Calculated results with some random noise added

[approximate HSE06] Hf0.5Zr0.5O2 in hafnia's polar orthorhombic form, with Hf and Zr in alternate (001) planes, mobile interstitial K in the +1 charge state: hopping barrier for long-range diffusion (along [0 0 1]) = 1.71 eV